t-HfO2 (101) with an AgBr (100) overlayer by ML-r²SCAN+rVV10 with HSE06 band edges → valence band offset of AgBr with respect to HfO2 2.26 eV
I41/a ZrGeO4(001) on P42/mnm CoF2(100) by ML-r²SCAN+rVV10 with HSE06 band edges → valence band offset of ZrGeO4 with respect to CoF2 -1.22 eV